Estimates for ideal, clean interfaces

Ni(111) on SrSnO3(001) (orthorhombic perovskite structure) by estimated r²SCAN+rVV10 (remark: this method failed a lab check: a work of adhesion's change between two substrates) → interfacial work of separation 1.9 J/m²
MnP-type NiGe (011) covered by Ag (001) by estimated r²SCAN+rVV10 (remark: this method has passed no lab check, and failed one on pairs that react) → interfacial work of separation 2 J/m²
film of TeO$_{2}$ (110) on BaCl$_{2}$ (001) by estimated r²SCAN+rVV10 → interfacial work of separation 0.5 J/m²
film of B$_{13}$C$_{2}$ (0001) on HfS$_{2}$ (0001) by estimated r²SCAN+rVV10 (remark: this method failed a lab check: work of separation) → interfacial work of separation 1.2 J/m²
P6322 CaTa4O11(10-12) on Pc Ag2ZnSiS4(010) by estimated r²SCAN+rVV10 → interfacial work of separation 0.9 J/m²
film of Tc (10$\bar{1}$1) on CuSe$_{2}$ (010) by estimated r²SCAN+rVV10 → interfacial work of separation 3.1 J/m²
film of Ti$_{8}$C$_{5}$ (01$\bar{1}$5) on NbFeSb (110) by estimated r²SCAN+rVV10 (remark: this method failed a lab check: work of separation) → interfacial work of separation 2.7 J/m²
I41md TaAs(001) on P42/mnm MgF2(110) by estimated r²SCAN+rVV10 (remark: this method failed a lab check: work of separation) → interfacial work of separation 0.8 J/m²
film of NbSi$_{2}$ (10$\bar{1}$0) on NiSi$_{2}$ (110) by estimated r²SCAN+rVV10 → interfacial work of separation 2.5 J/m²
film of FeNi$_{3}$ (111) on LuPd (111) by estimated r²SCAN+rVV10 → interfacial work of separation 3.4 J/m²
Pm-3m LaMg(110) on Pm-3m ScRh3(100) by estimated r²SCAN+rVV10 → interfacial work of separation 3.9 J/m²
Pnma HfSi(210) on Fm-3m LaMg3(100) by estimated r²SCAN+rVV10 → interfacial work of separation 2.1 J/m²
film of TaIr$_{3}$ (100) on PdAs$_{2}$ (100) by estimated r²SCAN+rVV10 → interfacial work of separation 3.3 J/m²
film of Y$_{2}$C (0001) on Mg$_{3}$Nb$_{6}$O$_{11}$ (0001) by estimated r²SCAN+rVV10 (remark: this method failed a lab check: work of separation) → interfacial work of separation 1.1 J/m²
film of Ba$_{2}$ZnN$_{2}$ (110) on AgInS$_{2}$ (101) by estimated r²SCAN+rVV10 → interfacial work of separation 1.4 J/m²
Fm-3m Rh(111) on P-3m1 MgCl2(0001) by estimated r²SCAN+rVV10 (remark: this method failed a lab check: work of separation) → interfacial work of separation 0.3 J/m²
film of Fe$_{3}$Al$_{2}$Si$_{4}$ (001) on Pt$_{2}$Ge$_{3}$ (100) by estimated r²SCAN+rVV10 → interfacial work of separation 3.5 J/m²
film of Cs (100) on Ta$_{2}$AlC (0001) by estimated r²SCAN+rVV10 → interfacial work of separation 0.9 J/m²
film of Os (0001) on AlPO$_{4}$ (0001) by estimated r²SCAN+rVV10 (remark: this method failed a lab check: work of separation) → interfacial work of separation 2 J/m²
film of Pa (110) on LiBr (110) by estimated r²SCAN+rVV10 (remark: this method failed a lab check: work of separation) → interfacial work of separation 0.9 J/m²
film of Mo$_{3}$B$_{2}$ (100) on LiZn (100) by estimated r²SCAN+rVV10 → interfacial work of separation 3.1 J/m²
CoAl(110) on B-ended MoB2(0001) (rhombohedral MoB2 structure) by estimated r²SCAN+rVV10 (remark: this method has passed no lab check, and failed one on pairs that react) → interfacial work of separation 3.8 J/m²
film of WSi$_{2}$ (001) on Ti (10$\bar{1}$0) by estimated r²SCAN+rVV10 → interfacial work of separation 4.8 J/m²
film of Sm (0001) on Ti$_{2}$C (100) by estimated r²SCAN+rVV10 → interfacial work of separation 2.5 J/m²
film of Ti$_{2}$AlC (0001) on CdTe (110) by estimated r²SCAN+rVV10 (remark: this method failed a lab check: work of separation) → interfacial work of separation 2.3 J/m²
C2/m Ta2Te3(20-1) on Pm-3n Nb3Au(100) by estimated r²SCAN+rVV10 → interfacial work of separation 1.7 J/m²
film of Bi (0001) on TiAl$_{3}$ (001) by estimated r²SCAN+rVV10 → interfacial work of separation 1.2 J/m²
Cmcm YSi(010) on Pnma Ni2Si(100) by estimated r²SCAN+rVV10 → interfacial work of separation 3.3 J/m²
Immm Na2PtO2(001) on Pnma CaTiO3(001) by estimated r²SCAN+rVV10 → interfacial work of separation 0.8 J/m²
film of AgCu$_{2}$PS$_{4}$ (010) on RbLaO$_{2}$ (0001) by estimated r²SCAN+rVV10 → interfacial work of separation 0.3 J/m²
film of Nb$_{3}$Al$_{2}$C (110) on hexagonal YSi$_{2}$ (11$\bar{2}$0) by estimated r²SCAN+rVV10 → interfacial work of separation 2.7 J/m²
P63mc Ru7B3(11-20) on Fm-3m Cu(111) by estimated r²SCAN+rVV10 → interfacial work of separation 3.8 J/m²